## SnFe2CdAg4O8 (113) surface in #12
ML-r²SCAN+U results
surface energy: 0.81 J/m²

## CuPtSbS3 in P212121
ML-HSE06 results
estimated E_gap: 1.32 eV

## amorphous La71Co23Si6 oxynitride with 5% N
ML-r²SCAN with HSE06's shift results
remark: a learned potential made the glass; this method failed a lab check
estimated Tauc-plot optical bandgap: 3.88 eV

## Nb3In/silicon(100) contact
ML-r2SCAN results
interfacial energy: 0.27 J/m²

## Sn3Cd6Ge3As8P4 in #111
ML-r2SCAN results
G: 29.7 GPa

## LuAuMgS2 in #129
ML-r²SCAN+rVV10 results
estimated E_gap: 0.00 eV

## PdGeS3 in #12, Ge-site Sb (Sb_Ge)
ML-DD-RSH-CAM results
remark: further charges may be stable
(+1/0) CTL above the VBM: 1.80 eV

## CdAcCsCl6 in #149
ML-r²SCAN+rVV10 results
hole effective mass: 11.9 mₑ

## silicon boron oxynitride glass (B/(Si+B) = 0.15, N/(N+O) = 0.4)
ML-r²SCAN with HSE06's shift results
remark: a learned potential made the glass; this method failed a lab check
estimated Tauc-plot optical bandgap: 5.25 eV

## interface between titanium nitride (001) and X2 oxyorthosilicate-structured yttrium orthosilicate (001)
ML-r²SCAN+rVV10 with HSE06 band edges results
Ec − EF at the interface: 2.25 eV

## Cr2MnNa3S6 (001) surface in #12
ML-r2SCAN results
surface energy: 0.61 J/m²

## Ga0.3Si0.48As0.22 glass
ML-r²SCAN+rVV10 results
remark: a learned potential made the glass
ρ: 4.30 g/cm³

## In5Th3 (010) surface in #63
ML-r2SCAN results
workfunction: 3.70 eV

## strontium stannate (101)/germanium(100) junction
ML-r²SCAN+rVV10 with HSE06 band edges results
valence band offset (film relative to the substrate): -3.24 eV

## Ta2Ga8Fe2Si3 in P63/mmc
ML-r2SCAN results
G: 78 GPa

## InSiP in #44
ML-HSEsol results
ε∞: 10.4